Surrogate-model predictions

At the surrogate r2SCAN+rVV10 level, the Al-terminated Nb₂AlC(0001)/Pb(001) interface (remark: this method has passed no lab check, and failed one on pairs that react) shows a work of separation of 1.52 J/m². According to surrogate r2SCAN+rVV10, PtIn₂(111)/Cd(10-11) has a work of separation of 1.42 J/m². According to surrogate r2SCAN+rVV10, Pm-3m YPd3(110) on P6/mmm ThNi2(10-10) has a work of separation of 4.08 J/m². According to surrogate r2SCAN+rVV10, KI(110)/LaOCl(001) has a work of separation of 0.24 J/m². At the surrogate r2SCAN+rVV10 level, P21/m Ir4Si5(001) on F-43m AlAs(100) (remark: this method failed a lab check: work of separation) shows a work of separation of 2.41 J/m². According to surrogate r2SCAN+rVV10, Mg₂NF(001)/YSF(0001) has a work of separation of 1.1 J/m². At the surrogate r2SCAN+rVV10 level, InI(010)/B(01-12) shows a work of separation of 1.81 J/m². According to surrogate r2SCAN+rVV10, δ-NbN(100)/BiOBr(001) (remark: this method failed a lab check: work of separation) has a work of separation of 0.58 J/m². According to surrogate r2SCAN+rVV10, Si(100)/CaS(100) has a work of separation of 1.1 J/m². According to surrogate r2SCAN+rVV10, Bi₂Ir₂O₇(100)/YIr₂(100) has a work of separation of 4.39 J/m². According to surrogate r2SCAN+rVV10, VRh₃(100)/cubic ZrO₂(110) (remark: this method failed a lab check: work of separation) has a work of separation of 2.32 J/m². At the surrogate r2SCAN+rVV10 level, the Y₂Si₂O₇(110)/La(111) interface (remark: this method failed a lab check: a work of adhesion's change between two substrates) shows a work of separation of 1.23 J/m². At the surrogate r2SCAN+rVV10 level, Pnma Ni2Ge(100) on Fd-3m LaNi2(100) shows a work of separation of 3.04 J/m². According to surrogate r2SCAN+rVV10, Fm-3m ThSe(100) on I-42d MgSiAs2(001) (remark: this method failed a lab check: work of separation) has a work of separation of 1.23 J/m². At the surrogate r2SCAN+rVV10 level, InAs(110)/NdN(100) shows a work of separation of 0.71 J/m². According to surrogate r2SCAN+rVV10, P42/mnm CoGa3(111) on Fd-3m MgCu2(111) has a work of separation of 2.6 J/m². At the surrogate r2SCAN+rVV10 level, cubic La(111)/CuAl₂(101) shows a work of separation of 2.47 J/m². According to surrogate r2SCAN+rVV10, Pnma ZrGe(110) on Fm-3m Na2S(110) (remark: this method failed a lab check: work of separation) has a work of separation of 0.92 J/m². At the surrogate r2SCAN+rVV10 level, Au(100)/ScTaO₄(110) (remark: this method failed a lab check: work of separation) shows a work of separation of 0.69 J/m². According to surrogate r2SCAN+rVV10, Ta₂N(10-10)/CuInSe₂(101) (remark: this method failed a lab check: work of separation) has a work of separation of 2.25 J/m². According to surrogate r2SCAN+rVV10, F-43m CdSe(110) on R-3m KLaO2(10-14) has a work of separation of 0.54 J/m². According to surrogate r2SCAN+rVV10, Pm-3n V3Sn(110) on P3121 GeO2(10-11) (remark: this method failed a lab check: work of separation) has a work of separation of 3.75 J/m². According to surrogate r2SCAN+rVV10, Ru(10-10)/1T'-MoTe₂(001) has a work of separation of 1.99 J/m². According to surrogate r2SCAN+rVV10, V(100)/Zr₅Te₄(110) has a work of separation of 2.21 J/m². According to surrogate r2SCAN+rVV10, Pnma GeSe(100) on Fm-3m KF(100) has a work of separation of 0.26 J/m². According to surrogate r2SCAN+rVV10, HfW₂(110)/Pd₄Se(100) has a work of separation of 5.13 J/m². According to surrogate r2SCAN+rVV10, the Sn-terminated SrSnO₃(010)/Au(001) interface (remark: this method failed a lab check: a work of adhesion's change between two substrates) has a work of separation of 1.16 J/m². At the surrogate r2SCAN+rVV10 level, YCo₅(10-10)/TiGe₂(111) shows a work of separation of 3.29 J/m². According to surrogate r2SCAN+rVV10, Pm-3m MgAu(110) on P63/mmc Pt2B(0001) has a work of separation of 3.05 J/m². At the surrogate r2SCAN+rVV10 level, Fm-3m LiCl(100) on Pnma BiF3(010) shows a work of separation of 0.45 J/m². At the surrogate r2SCAN+rVV10 level, R-3m CuRhO2(10-14) on I-42m Cu2ZnGeSe4(101) shows a work of separation of 1.08 J/m². According to surrogate r2SCAN+rVV10, In(110)/Ba₂PbO₄(112) (remark: this method failed a lab check: work of separation) has a work of separation of 1.46 J/m².